Estimates, from a fitted model

Each compound, then its ML-estimated elastic constant C12 [gigapascals]
Cd<sub>2</sub>Ge is 38
Sc<sub>3</sub>B<sub>2</sub>I<sub>15</sub> is 7.3
K3Li3CeGdF12 is 30
CaIF is 18
Cu<sub>0.1</sub>Ag<sub>0.9</sub>Cl is 37
YMo is 66
SnCr<sub>2</sub>O<sub>8</sub> is 26
Hf<sub>0.77</sub>Y<sub>0.23</sub>O<sub>1.909</sub> is 110